Estimated by a model fitted to DFT

We ran ML-estimated r2SCAN+rVV10 on tetragonal HfH2(112) on top of B20 PdGa(100) and found that its W_sep is 2.7 J/m2.